Calculated results with some random noise added

Crystal  Space group  Case  Method  Remark  Result
cuprite Cu₂O  -  interstitial Mn (Mnᵢ) diffusion, q = +1, unpaired electrons: 4  approximate r2SCAN  In r2SCAN a form with the displaced host atom further from the guest, or the host further rearranged, lies up to 0.3 eV below the lowest compact form  migration barrier for 3D percolation 0.78 eV
anatase (TiO₂)  -  (Va_Ti–F_O) defect complex  approximate HSE06  -  binding energy (F_O[+] + Va_Ti[4−] ⇌ (F_O–Va_Ti)[3−], isolated defects minus complex) 0.68 eV
4H-SiC  P63mc  C on Si's site next to interstitial H  approximate HSE06  -  binding energy (C_Si[0] + Hᵢ[−] ⇌ (C_Si–Hᵢ)[−], isolated defects minus complex) 0.37 eV
θ-Al2O3  C2/m  Hf on Al's site next to Hf on Al's site  approximate HSE06  the host may rearrange around Hf_Al–Hf_Al(-2)  binding energy (Hf_Al[−] + Hf_Al[−] ⇌ (Hf_Al–Hf_Al)[2−], isolated defects minus complex) 0.85 eV
o-HfO₂  Pca2₁  (Mg_Hf–La_Hf) defect complex  approximate HSE06  the host may rearrange around La_Hf–Mg_Hf(+2); the host may rearrange around La_Hf–Mg_Hf(+1)  (2+/+) defect level below the bottom of the conduction band 6.03 eV
diamond cubic Si  Fd-3m  (Cuᵢ–C_Si) defect complex  approximate HSE06  C_Si–Cu_i(0) is lower with its parts further apart  binding energy (neutral pair from neutral constituents, isolated defects minus complex) -0.06 eV
h-BN  -  point defect Va_N  approximate HSE06  -  (0/−) defect level above the top of the valence band 4.3 eV
zinc-blende ZnSe  -  diffusion of the S_Se-Va_Se complex, q = +2  approximate r2SCAN  -  migration barrier for 3D percolation 2.07 eV
bulk 2H-WS₂  -  interstitial C (Cᵢ) diffusion, q = 0  approximate r2SCAN  -  Em in the (0 0 1) plane 3 eV
monoclinic ZrO₂  -  (Va_Zr–Ti_Zr) defect complex  approximate HSE06  some electrons of Ti_Zr–v_Zr(-5) may be the host's own; Ti_Zr–v_Zr(-5) may not be converged; Ti_Zr–v_Zr can rearrange into a lower defect  (4−/5−) defect level above the top of the valence band 4.74 eV
cubic MgO  Fm-3m  (Ti_Mg–F_O) defect complex  approximate HSE06  -  binding energy (F_O[+] + Ti_Mg[0] ⇌ (F_O–Ti_Mg)[+], isolated defects minus complex) -0.03 eV
hexagonal GaN  -  (Nᵢ–B_Ga) defect complex  approximate HSE06  -  binding energy (B_Ga[0] + Nᵢ[0] ⇌ (B_Ga–Nᵢ)[0], isolated defects minus complex) 1.12 eV
sinoite (Si₂N₂O)  -  (O_N–F_O) defect complex  approximate HSE06  -  binding energy (F_O[−] + O_N[−] ⇌ (F_O–O_N)[2−], isolated defects minus complex) 0.33 eV
fcc Rh  -  interstitial O (Oᵢ) diffusion  approximate r2SCAN  -  migration barrier for 3D percolation 1.34 eV
cubic C  Fd-3m  (Be_C–As_C) defect complex  approximate HSE06  -  binding energy (Fermi energy at the valence band edge, isolated defects minus complex) 2.28 eV
monoclinic InGaZnO₄  P2/m  (Va_O–Va_Ga) defect complex, an ordered alloy  approximate HSE06  the host may rearrange around v_Ga(0); v_Ga can rearrange into a lower defect  binding energy (Fermi energy at mid-gap, isolated defects minus complex) 2.36 eV
2H-WSe2  P63/mmc  O on Se's site next to interstitial H  approximate HSE06  -  binding energy (O_Se[0] + Hᵢ[+] ⇌ (O_Se–Hᵢ)[+], isolated defects minus complex) 0.19 eV
low quartz (SiO₂)  -  (Ga_Si–Al_Si) defect complex  approximate HSE06  -  binding energy (Al_Si[−] + Ga_Si[−] ⇌ (Al_Si–Ga_Si)[2−], isolated defects minus complex) -1.46 eV
β-Ga₂O₃  C2/m  (In_Ga–Al_Ga) defect complex  approximate HSE06  -  binding energy (neutral pair from neutral constituents, isolated defects minus complex) -0.82 eV
rhombohedral LaAlO3  R-3c  N on O's site next to Sr on La's site  approximate HSE06  the host may rearrange around N_O–Sr_La(+1)  (2+/+) defect level below the bottom of the conduction band 3.74 eV
ZB InP  -  (Si_In–N_P) defect complex  approximate HSE06  -  binding energy (Fermi energy at the valence band edge, isolated defects minus complex) 0.15 eV
monoclinic ordered Hf₀.₅Zr₀.₅O₂  Pc  (Ta_Hf–C_O) defect complex, an ordered alloy  approximate HSE06  some electrons of C_O–Ta_Hf(-5) may be the host's own  (3−/5−) defect level above the top of the valence band 6.27 eV
WC-type TaN  -  diffusion of the F_N-Va_N complex  approximate r2SCAN  -  Em in the (0 0 1) plane 3.35 eV
orthorhombic YF₃  -  interstitial Sn (Snᵢ) diffusion, q = 0  approximate r2SCAN  -  migration barrier along [0 1 0] 0.63 eV